Estimated by a model fitted to DFT

According to ML-estimated r2SCAN+rVV10, P213 PdGa(100) on Fm-3m SrS(100) (remark: this method failed a lab check: work of separation) has an ideal work of separation (W_sep) of 0.76 J/m^2. At the ML-estimated r2SCAN+rVV10 level, Bi2Ir2O7(111) (Fd-3m)/PbF2(111) (Fm-3m) (remark: this method failed a lab check: work of separation) shows an ideal work of separation (W_sep) of 1.04 J/m^2. According to ML-estimated r2SCAN+rVV10, TaSi2(10-10) (P6422)/V3Ge(110) (Pm-3n) has an ideal work of separation (W_sep) of 5.74 J/m^2. At the ML-estimated r2SCAN+rVV10 level, V(110) on Sr-ended SrVO3(001) (cubic perovskite structure) (remark: this method has passed no lab check, and failed one on pairs that react) shows a separation work of 1.68 J/m^2. At the ML-estimated r2SCAN+rVV10 level, Te2O5(001) (P21)/Ta2O5(100) (C2/c) shows an ideal work of separation (W_sep) of 1.22 J/m^2. According to ML-estimated r2SCAN+rVV10, Tc(0001) (P63/mmc)/CaGeN2(110) (I-42d) (remark: this method failed a lab check: work of separation) has an ideal work of separation (W_sep) of 2.28 J/m^2. According to ML-estimated r2SCAN+rVV10, Ti2GaN(10-10) (P63/mmc)/Zr3AlN(010) (Cmcm) has an ideal work of separation (W_sep) of 2.12 J/m^2. According to ML-estimated r2SCAN+rVV10, V(100) (Im-3m)/Ti2O(10-10) (P-3m1) has an ideal work of separation (W_sep) of 4.53 J/m^2. According to ML-estimated r2SCAN+rVV10, Cd(0001) on NaCl(110) (rock salt structure) (remark: this method failed a lab check: a work of adhesion's change between two substrates) has a separation work of 0.34 J/m^2. According to ML-estimated r2SCAN+rVV10, Fm-3m TaC(100) on Fm-3m Co2MnAl(100) has an ideal work of separation (W_sep) of 3.16 J/m^2. At the ML-estimated r2SCAN+rVV10 level, LaScO3(001) (Pnma)/GdScO3(001) (Pnma) shows an ideal work of separation (W_sep) of 3.25 J/m^2. At the ML-estimated r2SCAN+rVV10 level, P6/mmm HfB2(0001) on Pnma LaInO3(100) (remark: this method failed a lab check: work of separation) shows an ideal work of separation (W_sep) of 3.78 J/m^2. According to ML-estimated r2SCAN+rVV10, BaS(100) (Fm-3m)/SrSe(100) (Fm-3m) has an ideal work of separation (W_sep) of 0.95 J/m^2. At the ML-estimated r2SCAN+rVV10 level, In(110) (I4/mmm)/CdP2(100) (Pna21) (remark: this method failed a lab check: work of separation) shows an ideal work of separation (W_sep) of 0.8 J/m^2. At the ML-estimated r2SCAN+rVV10 level, Ta2Ni(110) (I4/mcm)/YMg(110) (Pm-3m) shows an ideal work of separation (W_sep) of 3.21 J/m^2. At the ML-estimated r2SCAN+rVV10 level, NbAu2(10-10) (P6/mmm)/AuSn4(010) (Ccce) shows an ideal work of separation (W_sep) of 2.75 J/m^2.